Surrogate-model predictions

crystal  theory  remark  result
Sc(0001) in contact with wolframite-type MgWO4(−111)  ML-estimated r2SCAN+rVV10  this method failed a lab check: a work of adhesion's change between two substrates  separation work 3.11 J m⁻²
cubic TaC(100)/trigonal TiSe2(0001)  ML-estimated r2SCAN+rVV10  -  ideal work of separation (W_sep) 1.11 J m⁻²
P63/mmc PtSb(10-10) on Fm-3m Rh2P(100)  ML-estimated r2SCAN+rVV10  -  ideal work of separation (W_sep) 2.67 J m⁻²
P4/mmm CuAu(101) on P-3m1 Tm2O2S(01-11)  ML-estimated r2SCAN+rVV10  this method failed a lab check: work of separation  ideal work of separation (W_sep) 1.2 J m⁻²
Fm-3m DyH2(110) on Cmcm ZrGe2(021)  ML-estimated r2SCAN+rVV10  -  ideal work of separation (W_sep) 1.46 J m⁻²
hexagonal BaNiO3(10-10)/monoclinic Pb2O3(10-2)  ML-estimated r2SCAN+rVV10  -  ideal work of separation (W_sep) 0.66 J m⁻²
hexagonal InN(11-20)/cubic CsF(100)  ML-estimated r2SCAN+rVV10  -  ideal work of separation (W_sep) 0.83 J m⁻²
F-43m BeSe(110) on Pa-3 MgTe2(110)  ML-estimated r2SCAN+rVV10  -  ideal work of separation (W_sep) 0.34 J m⁻²
P21/c MoO2(10-1) on F-43m BAs(110)  ML-estimated r2SCAN+rVV10  this method failed a lab check: work of separation  ideal work of separation (W_sep) 2.68 J m⁻²
ZrSi2-type HfGe2(010)/cubic LaZn(111)  ML-estimated r2SCAN+rVV10  -  ideal work of separation (W_sep) 2.46 J m⁻²
orthorhombic PtSi(101)/trigonal Ge2Sb2Te5(0001)  ML-estimated r2SCAN+rVV10  this method failed a lab check: work of separation  ideal work of separation (W_sep) 0.93 J m⁻²
tetragonal Nb5Ge3(110)/cubic Nb3Al2C(110)  ML-estimated r2SCAN+rVV10  -  ideal work of separation (W_sep) 4.17 J m⁻²
rhombohedral GaF3(0001)/rhombohedral NaBiO3(0001)  ML-estimated r2SCAN+rVV10  -  ideal work of separation (W_sep) 0.44 J m⁻²
I4/mmm SrO2(001) on F-43m AlAs(100)  ML-estimated r2SCAN+rVV10  -  ideal work of separation (W_sep) 1.37 J m⁻²
rhombohedral KSmS2(10-14)/cubic HfO2(110)  ML-estimated r2SCAN+rVV10  -  ideal work of separation (W_sep) 0.88 J m⁻²
La(111) on TiSi2(111) (C49 structure)  ML-estimated r2SCAN+rVV10  this method has passed no lab check, and failed one on pairs that react  separation work 2.85 J m⁻²